ML-r2SCAN gives PtAl$_3$ [Cmcm, no. 63] a longitudinal elastic wave velocity (v$_l$) of 5.38 km/s.